Surrogate-model predictions

Compound  Case  Theory  Remark  Transition level above valence band (+1/0) [eV]
monoclinic HfO2  lithium interstitial beside boron in place of one hafnium atom  ML-estimated HSE06  shallow levels aren't counted  0.78